Estimated by a model fitted to DFT

With ML-predicted HSE06, we obtain for S on the N sublattice paired with interstitial Be at nearest-neighbour distance in wurtzite GaN (P63mc) a binding energy of the complex formed via S_N(+1) + Be_i(+2) + 2 e⁻ → S_N–Be_i(+1) of -0.38 eV.
With surrogate HSE06, we obtain for Al on the Si sublattice in the first coordination shell of the Fe_i defect in 4H-SiC (P63mc) a stabilization energy of the pair in Al_Si(-1) + Fe_i(+2) → Al_Si–Fe_i(+1) of 1.38 eV.
Calculations on the Sn_Hf-Zr_Hf complex in ferroelectric orthorhombic HfO2 with ML-predicted HSE06 yield an energy released by the reaction Sn_Hf(-2) + Zr_Hf(0) → Sn_Hf–Zr_Hf(-2) of 0.07 eV.
With ML-estimated HSE06, we obtain for Ca substituting for Al as a nearest neighbour of Si at a site normally held by Al in theta-Al2O3 a binding energy (positive if they attract) (Ca_Al(0) + Si_Al(+1) → Ca_Al–Si_Al(+1)) of 0.29 eV.